Machine-learning estimates, not calculations

With ML-estimated r2SCAN+rVV10, we obtain for RuAl(110) on Sr-ended SrVO3(001) (cubic perovskite structure) (remark: this method has passed no lab check, and failed one on pairs that react) a work of separation of 1.05 J m⁻².

Calculations on the V6Si5(011) (Ibam)/RbHoO2(0001) (R-3m) interface with ML-estimated r2SCAN+rVV10 (remark: this method failed a lab check: work of separation) yield a work of separation of 0.39 J m⁻².

With ML-estimated r2SCAN+rVV10, we obtain for the V2MoO8(010) (Cmm2)/Bi2GeO5(100) (Cmc21) interface a work of separation of 0.68 J m⁻².

With ML-estimated r2SCAN+rVV10, we obtain for the FePt(100) (P4/mmm)/RhSi(111) (P213) interface a work of separation of 3.67 J m⁻².

With ML-estimated r2SCAN+rVV10, we obtain for the LaGa2(0001) (P6/mmm)/CaZnF4(001) (I41/a) interface (remark: this method failed a lab check: work of separation) a work of separation of 2.17 J m⁻².

Calculations on Pm-3m MgPd(110) on P21/m Pt6Si5(001) with ML-estimated r2SCAN+rVV10 yield a work of separation of 2.87 J m⁻².

Calculations on Pm-3m FeCo(110) on Pnma NiSi(001) with ML-estimated r2SCAN+rVV10 yield a work of separation of 3.75 J m⁻².

With ML-estimated r2SCAN+rVV10, we obtain for the W(100) (Im-3m)/NaHoS2(10-14) (R-3m) interface (remark: this method failed a lab check: work of separation) a work of separation of 1.76 J m⁻².

With ML-estimated r2SCAN+rVV10, we obtain for the Ba2MgWO6(100) (Fm-3m)/LaGaO3(001) (Pnma) interface a work of separation of 1.54 J m⁻².

Calculations on Pm-3m TbMg(110) on P63/mmc Hf(10-10) with ML-estimated r2SCAN+rVV10 yield a work of separation of 2.42 J m⁻².

Calculations on the HoHg(110) (Pm-3m)/HoMg(100) (Pm-3m) interface with ML-estimated r2SCAN+rVV10 yield a work of separation of 2.06 J m⁻².

Calculations on the BaNiO3(10-10) (P63/mmc)/BaMg2Bi2(0001) (P-3m1) interface with ML-estimated r2SCAN+rVV10 yield a work of separation of 1.21 J m⁻².